Estimated by a model fitted to DFT

{"compound": "PtS (112) [P4_2/mmc] covered by Ca2Ge (001) [Pnma]", "method": "estimated r2SCAN+rVV10", "ideal work of separation [J m-2]": 2.37}
{"compound": "MgB4 (100) [Pnma] covered by SiO2 (101) [P4_12_12]", "method": "estimated r2SCAN+rVV10", "ideal work of separation [J m-2]": 1.91}
{"compound": "YbIn (111) [Pm-3m] covered by TiB2 (10-12) [P6/mmm]", "method": "estimated r2SCAN+rVV10", "ideal work of separation [J m-2]": 2.65}
{"compound": "P42/mnm IrO2(100) on R-3m TlBiTe2(0001)", "method": "estimated r2SCAN+rVV10", "remark": "this method failed a lab check: work of separation", "ideal work of separation [J m-2]": 1.17}
{"compound": "P-3m1 Ta2C(0001) on Im-3 IrSb3(110)", "method": "estimated r2SCAN+rVV10", "remark": "this method failed a lab check: work of separation", "ideal work of separation [J m-2]": 3.14}
{"compound": "MgNb2O6 (110) [Pbcn] covered by Pa (101) [I4/mmm]", "method": "estimated r2SCAN+rVV10", "remark": "this method failed a lab check: work of separation", "ideal work of separation [J m-2]": 3.52}
{"compound": "Pbam Y4C5(100) on I41md NbAs(001)", "method": "estimated r2SCAN+rVV10", "ideal work of separation [J m-2]": 2.47}
{"compound": "I4/mmm Pt2Si(100) on Pm-3m BaMoO3(100)", "method": "estimated r2SCAN+rVV10", "ideal work of separation [J m-2]": 1.76}
{"compound": "LaCuOS (001) [P4/nmm] covered by YSi2 (001) [I4_1/amd]", "method": "estimated r2SCAN+rVV10", "remark": "this method failed a lab check: work of separation", "ideal work of separation [J m-2]": 2.34}
{"compound": "CaIr2P2 (10-10) [P3_221] covered by HgCdO2 (100) [C2/m]", "method": "estimated r2SCAN+rVV10", "ideal work of separation [J m-2]": 1.45}
{"compound": "CdGeAs2 (110) [I-42d] covered by CoPt (001) [P4/mmm]", "method": "estimated r2SCAN+rVV10", "remark": "this method failed a lab check: work of separation", "ideal work of separation [J m-2]": 2.87}
{"compound": "Fm-3m ZrO2(110) on Pna21 ZnGeN2(010)", "method": "estimated r2SCAN+rVV10", "ideal work of separation [J m-2]": 1.62}
{"compound": "InBr (010) [Cmcm] covered by ZrRu (110) [Pm-3m]", "method": "estimated r2SCAN+rVV10", "remark": "this method failed a lab check: work of separation", "ideal work of separation [J m-2]": 1.6}
{"compound": "rock salt-structured CaO (001) with a Ru (0001) overlayer", "method": "estimated r2SCAN+rVV10", "remark": "this method failed a lab check: a work of adhesion's change between two substrates", "ideal work of separation [J m-2]": 1.01}
{"compound": "Ni3B (001) [Pnma] covered by NiGe (101) [Pnma]", "method": "estimated r2SCAN+rVV10", "ideal work of separation [J m-2]": 3.71}
{"compound": "fluorite-structured CeO2 (110) with a NiAl (110) overlayer", "method": "estimated r2SCAN+rVV10", "remark": "this method failed a lab check: a work of adhesion's change between two substrates", "ideal work of separation [J m-2]": 1.54}